Estimates for ideal, clean interfaces

Calculations on an orthorhombic RuB₂ (100)/orthorhombic PtSi (101) junction with ML-estimated r²SCAN+rVV10 yield a work of separation of 3.2 J/m².
With ML-estimated r²SCAN+rVV10, we obtain for K(110) on CaSnO3(001) (orthorhombic perovskite structure) (remark: this method failed a lab check: a work of adhesion's change between two substrates) a work of separation of 1.1 J/m².
With ML-estimated r²SCAN+rVV10, we obtain for an orthorhombic Si₂N₂O (110)/cubic Ca₃SnO (110) junction a work of separation of 2.1 J/m².
Calculations on Pm-3m AuZn(100) on P4/mbm YB4(001) with ML-estimated r²SCAN+rVV10 yield a work of separation of 3 J/m².